{"formula": "LaNiAsO6", "sg": "P6322", "xc": "ML-DFT-r2SCAN", "remark": "without LO-TO splitting", "highest zone-center phonon frequency [cm-1]": 738}